Crystal; Symmetry; Method; Remark; Result
ErZrTi3Zn4Pt2; P63/mmc; ML-PBEsol; -; shear modulus 54 GPa
crystalline MoNbC2 on amorphous HfSiO4 with 7 O/nm² between them; -; ML-r²SCAN; "a learned potential made the glass; this method failed a lab check"; effective work function 4.76 eV
amorphous SiO2/HfO2 with an oxide layer of 50% Ca and 50% La; -; ML-r²SCAN; "a learned potential made the glass; this method failed a lab check; the HfO2 is largely crystalline"; threshold shift -0.789 V
orthorhombic CaRuAl4 intermetallic; Pmma; ML-r²SCAN; -; plasma frequency 3.92 eV